Task: estimate the ML-r²SCAN+U result for Mg2Mn3O8 in Pmn21, No. 31 (remark: without LO-TO splitting).
Answer: top zone-centre optical mode 723 cm^-1